HfO2-MgO-Al2O3 glass (39.2 mol% MgO and 5.8 mol% Al2O3, balance HfO2) | ML-r2SCAN+rVV10 (remark: a learned potential made the glass) | gravimetric density: 7.09 g/cm³
CaNi4Ge (space group Cmmm, #65), neutral Ni-site vacancy (VNi), at the Ni-rich extreme | ML-r²SCAN | E_f: 0.92 eV
BaSrBeS2F2 (space group Ibam, #72) | ML-r2SCAN and r2SCAN+rVV10 | static k value: 10.0
Ge4Se3 (space group R-3m, #166) | ML-r²SCAN | estimated band gap: 0.00 eV
two-layer MnS2Se4 | ML-r2SCAN+rVV10 (remark: this method failed a lab check) | reversible work of separation per unit interface area: 0.299 J m-2
Y6Th3CuSb6Te6Au2 (space group R-3m, #166) | ML-r2SCAN+rVV10 | estimated band gap: 0.00 eV
Ca7Co4Ag2Pt4 (102) surface (space group I4/mmm, #139) | ML-r²SCAN | surface formation energy: 0.95 J m-2
SrSm3O9 (space group C2221, #20) | ML-r²SCAN | formation energy per atom: -2.59 eV per atom
SrHf3Ge2C3 (0001) surface (space group P-6m2, #187) | ML-RPBE | ΔE_N (RPBE): 0.11 eV
PtZnBi (space group F-43m, #216) | ML-PBEsol | estimated band gap: 0.00 eV
Sr2Ag5Ga3 (space group P-4m2, #115) | ML-r²SCAN | compression modulus: 61 GPa
CaMg4Ti3In6 (space group P4/mmm, #123) | ML-r²SCAN | shear modulus G: 41.7 GPa